Estimated by a model fitted to DFT

{"compound": "Ga(010)/ZrSi(210)", "method": "surrogate r2SCAN+rVV10", "remark": "this method has passed no lab check, and failed one on pairs that react", "work of separation W_sep [J/m2]": 2.05}
{"compound": "R-3m PtTe(0001) on Pnma Cr3C(001)", "method": "surrogate r2SCAN+rVV10", "work of separation W_sep [J/m2]": 2.52}
{"compound": "Fm-3m Co(100) on I4/mcm Ba3SiO5(112)", "method": "surrogate r2SCAN+rVV10", "remark": "this method failed a lab check: work of separation", "work of separation W_sep [J/m2]": 0.32}
{"compound": "CuAl2(110)/CrB(010) interface", "method": "surrogate r2SCAN+rVV10", "work of separation W_sep [J/m2]": 4.41}
{"compound": "TaTe4(100)/Co2MnAl(111) interface", "method": "surrogate r2SCAN+rVV10", "work of separation W_sep [J/m2]": 2.22}
{"compound": "Pnma Ca2Ge(100) on Fm-3m PbS(100)", "method": "surrogate r2SCAN+rVV10", "work of separation W_sep [J/m2]": 1.15}
{"compound": "TiAl3(112)/ZnPtF6(01-12) interface", "method": "surrogate r2SCAN+rVV10", "remark": "this method failed a lab check: work of separation", "work of separation W_sep [J/m2]": 3.38}
{"compound": "P213 RhSi(110) on P213 PtAl(100)", "method": "surrogate r2SCAN+rVV10", "work of separation W_sep [J/m2]": 2.71}
{"compound": "ScAlO3(110)/YOF(0001) interface", "method": "surrogate r2SCAN+rVV10", "work of separation W_sep [J/m2]": 0.76}
{"compound": "Cmcm CrB(010) on I-4 ZnAl2Se4(001)", "method": "surrogate r2SCAN+rVV10", "remark": "this method failed a lab check: work of separation", "work of separation W_sep [J/m2]": 1.95}
{"compound": "NaRhO2(0001)/Na3Sb(0001) interface", "method": "surrogate r2SCAN+rVV10", "work of separation W_sep [J/m2]": 1.35}
{"compound": "Cu(100)/Nb3Te4(10-10) interface", "method": "surrogate r2SCAN+rVV10", "work of separation W_sep [J/m2]": 1.6}
{"compound": "SnO2(110)/HfGeO4(112) interface", "method": "surrogate r2SCAN+rVV10", "work of separation W_sep [J/m2]": 1.89}
{"compound": "Sr(10-11)/Sn(110) interface", "method": "surrogate r2SCAN+rVV10", "work of separation W_sep [J/m2]": 1.76}
{"compound": "GdSb(100)/Sc2O2S(0001) interface", "method": "surrogate r2SCAN+rVV10", "remark": "this method failed a lab check: work of separation", "work of separation W_sep [J/m2]": 0.97}
{"compound": "Fd-3m MgCu2(100) on Fm-3m Rb2PtCl6(111)", "method": "surrogate r2SCAN+rVV10", "remark": "this method failed a lab check: work of separation", "work of separation W_sep [J/m2]": 1.04}